Machine-learning estimates, not calculations

Task: estimate the ML-predicted r2SCAN+rVV10 result for the cubic YAg (100)/monoclinic TiS₃ (001) interface (remark: this method failed a lab check: work of separation).
Answer: work of separation 3.9 J/m²

Q: What does ML-predicted r2SCAN+rVV10 give for the hexagonal SrCuAs (10-10)/rhombohedral KSmS₂ (10-14) interface?
A: The work of separation is 0.94 J/m².

Q: What does ML-predicted r2SCAN+rVV10 give for P6/mmm NbAu2(10-10) on P-3m1 CaMg2Sb2(0001) (remark: this method failed a lab check: work of separation)?
A: The work of separation is 2.12 J/m².

Q: What does ML-predicted r2SCAN+rVV10 give for the orthorhombic TaIrTe₄ (001)/cubic DyH₂ (111) interface?
A: The work of separation is 1.19 J/m².

Task: estimate the ML-predicted r2SCAN+rVV10 result for the tetragonal Pt₃Ge (112)/orthorhombic Sb₂Se₃ (101) interface (remark: this method failed a lab check: work of separation).
Answer: work of separation 1.18 J/m²

Q: What does ML-predicted r2SCAN+rVV10 give for the orthorhombic TiSi (110)/orthorhombic ZrSi (010) interface?
A: The work of separation is 2.31 J/m².

Q: What does ML-predicted r2SCAN+rVV10 give for the cubic ScSb (100)/cubic NdMg₂ (110) interface?
A: The work of separation is 1.45 J/m².

Q: What does ML-predicted r2SCAN+rVV10 give for the Al₂O₃ (0001) (corundum type)/Pb (001) interface (remark: this method failed a lab check: a work of adhesion's change between two substrates)?
A: The work of separation is 0.55 J/m².

Task: estimate the ML-predicted r2SCAN+rVV10 result for the tetragonal CrO₂ (101)/tetragonal Sn (101) interface.
Answer: work of separation 1.19 J/m²

Task: estimate the ML-predicted r2SCAN+rVV10 result for the tetragonal CoPt (100)/tetragonal PdS (101) interface (remark: this method failed a lab check: work of separation).
Answer: work of separation 2.59 J/m²

Q: What does ML-predicted r2SCAN+rVV10 give for the BN (0001) (layered boron nitride type)/Pt (001) interface (remark: this method failed its lab check)?
A: The work of separation is 0.49 J/m².

Q: What does ML-predicted r2SCAN+rVV10 give for the cubic Fe (100)/rhombohedral TlBiS₂ (01-12) interface (remark: this method failed a lab check: work of separation)?
A: The work of separation is 2.1 J/m².

Q: What does ML-predicted r2SCAN+rVV10 give for the cubic Ti₂C (111)/trigonal CaI₂ (0001) interface (remark: this method failed a lab check: work of separation)?
A: The work of separation is 0.39 J/m².

Q: What does ML-predicted r2SCAN+rVV10 give for Fm-3m ErSb(100) on R-3m GeSb2Te4(0001) (remark: this method failed a lab check: work of separation)?
A: The work of separation is 0.43 J/m².

Task: estimate the ML-predicted r2SCAN+rVV10 result for the hexagonal Pt₂Ge (11-21)/cubic CuAu₃ (111) interface.
Answer: work of separation 2.36 J/m²

Task: estimate the ML-predicted r2SCAN+rVV10 result for the W (110) [Pm-3n]/cubic Mo₃Ge (110) interface.
Answer: work of separation 6.86 J/m²

Task: estimate the ML-predicted r2SCAN+rVV10 result for the tetragonal NbP (001)/cubic TmIn₃ (111) interface.
Answer: work of separation 3.18 J/m²

Q: What does ML-predicted r2SCAN+rVV10 give for the trigonal Sm₂O₂S (0001)/TiO₂ (110) [P4₂/mnm] interface?
A: The work of separation is 1.24 J/m².

Q: What does ML-predicted r2SCAN+rVV10 give for the orthorhombic FeAl₃Si₂ (001)/cubic Cu₃Au (100) interface?
A: The work of separation is 3.42 J/m².

Q: What does ML-predicted r2SCAN+rVV10 give for the orthorhombic WP₂ (010)/orthorhombic Ag₃Sn (001) interface?
A: The work of separation is 1.3 J/m².

Task: estimate the ML-predicted r2SCAN+rVV10 result for the tetragonal Ta₂B (001)/cubic ScAl₃ (100) interface.
Answer: work of separation 4.18 J/m²

Q: What does ML-predicted r2SCAN+rVV10 give for the cubic CuAu₃ (100)/monoclinic As₂Te₃ (100) interface (remark: this method failed a lab check: work of separation)?
A: The work of separation is 1.08 J/m².

Task: estimate the ML-predicted r2SCAN+rVV10 result for the V-terminated cubic perovskite-type SrVO₃ (001)/Tl (0001) interface (remark: this method has passed no lab check, and failed one on pairs that react).
Answer: work of separation 0.7 J/m²

Task: estimate the ML-predicted r2SCAN+rVV10 result for the hexagonal Pt₂B (0001)/orthorhombic RuP₂ (010) interface (remark: this method failed a lab check: work of separation).
Answer: work of separation 3.26 J/m²